These calculated values have been blurred a little, so none is exact

approximate HSE06 gives a complex of Ge replacing an Al atom and Hf at an Al site in alpha-Al2O3 (R-3c) a E(+2/0) − E_VBM of 4.62 eV.
approximate HSE06 predicts that a nearest-neighbor pair of a H atom at an interstitial site and a vacant O site in HfZrO4 (Pc) (an ordered alloy) has a (-1/-2) level measured from the valence band maximum of 5.14 eV.
approximate HSE06 predicts that N on O's site next to interstitial Li in monoclinic HfO2 has a +2/0 charge-state transition energy above the VBM of 1.88 eV.
approximate HSE06 predicts that Si on Ga's site next to a vacancy of O in InGaZnO4 (P2/m) (an ordered alloy) has a transition level for +3/+1 relative to the VBM of 1.96 eV.
approximate HSE06 predicts that substitutional S on the C site immediately neighbouring the Ge_Si substitutional defect in 4H-SiC (P63mc) has a transition level above valence band (+2/+1) of 2.86 eV.
approximate HSE06 gives the Al_Y-Zr_Y complex in bixbyite Y2O3 a thermodynamic charge transition level (0/-1) from the valence band of 4.94 eV.
approximate HSE06 gives the N_Te substitutional defect adjacent to an extra H atom between lattice sites in ZnTe (F-43m) (remark: the host may rearrange around N_Te–H_i(-2)) a (0/-2) level measured from the valence band maximum of 2.32 eV.
approximate HSE06 gives substitutional fluorine on the oxygen sublattice next to substitutional zirconium on the gallium sublattice in β-Ga2O3 (remark: F_O–Zr_Ga(0) has rearranged away from the named sites; at or just beyond a band edge in HSE06) an energy of the +2/0 transition above the valence band top of 3.96 eV.
approximate HSE06 gives nitrogen in place of one oxygen atom paired with a H_i interstitial in rock-salt MgO a (0/-2) level measured from the valence band maximum of 6.63 eV.
approximate HSE06 predicts that a single S atom replacing Si directly beside Sn on the Si sublattice in silicon has a transition level above valence band (+2/+1) of 0.9 eV.
approximate HSE06 predicts that a missing La atom in rhombohedral LaAlO3 has a +1/0 charge-state transition energy above the VBM of 0.52 eV.
approximate HSE06 predicts that the Sn-on-In substitution and the In monovacancy on neighbouring sites in CuAu-I ordered InGaAs2 (P-4m2) (an ordered alloy) (remark: Sn_In–v_In can rearrange into a lower defect; at or just beyond a band edge in HSE06) has a transition level above valence band (+1/0) of -0.07 eV.
approximate HSE06 gives the Ti-on-Hf substitution adjacent to a single Si vacancy in hafnon, HfSiO4 (remark: the host may rearrange around Ti_Hf–v_Si(+1); a lower state of Ti_Hf–v_Si(+1) may be missing; Ti_Hf–v_Si can rearrange into a lower defect) a thermodynamic charge transition level (+1/-1) from the valence band of 2.11 eV.
approximate HSE06 predicts that Be on B's site next to O on N's site in bulk hexagonal BN (remark: at or just beyond a band edge in HSE06) has a 0/-1 thermodynamic level (from VBM) of 6.03 eV.
approximate HSE06 predicts that the nearest-neighbour configuration of Ti occupying one Si site and a vacancy on the N sublattice in beta-Si3N4 (P63/m) has a ε(+1/0) − E_V of 2.1 eV.
approximate HSE06 predicts that N substituting for O in the first coordination shell of P occupying one Si site in zircon, ZrSiO4 (remark: N_O–P_Si(+6) may not be converged; N_O–P_Si(+5) may not be converged; the host may rearrange around N_O–P_Si(+5)) has a location of ε(+6/+5) above the valence band edge of 0.43 eV.
approximate HSE06 gives a nearest-neighbor pair of phosphorus substituting for sulfur and niobium on the molybdenum site in 2H-MoS2 a transition level above valence band (-1/-2) of 0.92 eV.
approximate HSE06 gives a complex of In at a Ga site and the As vacancy in zinc-blende GaAs a ε(+1/-1) referenced to the valence band edge of 1.5 eV.
approximate HSE06 gives Ga at a Ti site in rutile TiO2 (remark: sensitive to the host's soft mode) a 0/-1 level relative to the VBM of 0.44 eV.
approximate HSE06 gives a single Ga atom replacing In immediately neighbouring N substituting for O in bixbyite In2O3 (Ia-3) (remark: the host may rearrange around Ga_In–N_O(+4)) a thermodynamic charge transition level (+4/+3) from the valence band of 1.1 eV.
approximate HSE06 predicts that the Li_Al-V_N pair in wurtzite AlN has a transition level above valence band (0/-1) of 1.92 eV.
approximate HSE06 predicts that the first-neighbour pair formed by substitutional As on the Si site and a single O interstitial in low quartz (SiO2) has a transition level above valence band (0/-1) of 3.06 eV.
approximate HSE06 predicts that a nearest-neighbor pair of P at a N site and a Ca_Ga substitution in wurtzite GaN (remark: Ca_Ga–P_N(+5) can rearrange into a lower defect; Ca_Ga–P_N(+5) may not be converged; Ca_Ga–P_N can rearrange into a lower defect) has a ε(+5/+1) above the valence band maximum of 0.22 eV.
approximate HSE06 predicts that the N_O-N_O complex in rutile SnO2 (P42/mnm) has a E(0/-1) − E_VBM of 2.7 eV.